Learned estimates of DFT results for real and hypothetical materials (not first-principles results):

[ML-r²SCAN] Ta₅Nb₈SnB₅W₄(112̄2) slab [P6̄2m]: work function φ = 4.13 eV
[ML-r²SCAN] Mg₂CoAg₂(110) slab [I4/mmm]: work function φ = 4.11 eV